{"formula": "GaNbO4", "sg": "Cmmm", "xc": "ML-r²SCANh", "remark": "without LO-TO splitting", "highest zone-center phonon frequency [cm⁻¹]": 843}
{"formula": "Cd3Sn4Ge3Te4Se6", "sg": "P-4m2", "xc": "ML-HSEsol", "remark": "without LO-TO splitting", "highest zone-center phonon frequency [cm⁻¹]": 207}
{"formula": "CaZrTeO6", "sg": "P-31c", "xc": "ML-DFT-r2SCAN", "remark": "without LO-TO splitting", "highest zone-center phonon frequency [cm⁻¹]": 703}
{"formula": "cerium brannerite (CeTi2O6)", "xc": "ML-r²SCAN+U", "remark": "without LO-TO splitting", "highest zone-center phonon frequency [cm⁻¹]": 747}
{"formula": "AgSb2F12", "sg": "P-1", "xc": "ML-r²SCAN+rVV10", "remark": "without LO-TO splitting", "highest zone-center phonon frequency [cm⁻¹]": 693}
{"formula": "BaCaMgSbP", "sg": "C2/m", "xc": "ML-r²SCAN+rVV10", "remark": "without LO-TO splitting", "highest zone-center phonon frequency [cm⁻¹]": 321}
{"formula": "Y2HfMnO6", "sg": "Cm", "xc": "ML-r²SCAN+U", "remark": "without LO-TO splitting", "highest zone-center phonon frequency [cm⁻¹]": 666}
{"formula": "Cu3As4O6F6", "sg": "Cm", "xc": "ML-DFT-r2SCAN", "remark": "without LO-TO splitting", "highest zone-center phonon frequency [cm⁻¹]": 814}
{"formula": "Ba4Sr2Ge3Se6S6", "sg": "P-1", "xc": "ML-r²SCAN+rVV10", "remark": "without LO-TO splitting", "highest zone-center phonon frequency [cm⁻¹]": 399}
{"formula": "Zr4Mn2Se5O5", "sg": "P2_1/c", "xc": "ML-r²SCAN+U", "remark": "without LO-TO splitting", "highest zone-center phonon frequency [cm⁻¹]": 617}
{"formula": "YPtB4", "sg": "I4/mmm", "xc": "ML-DFT-r2SCAN", "remark": "without LO-TO splitting", "highest zone-center phonon frequency [cm⁻¹]": 1118}
{"formula": "K3TlFeCl6", "sg": "C2/c", "xc": "ML-r²SCAN+U+rVV10", "remark": "without LO-TO splitting", "highest zone-center phonon frequency [cm⁻¹]": 250}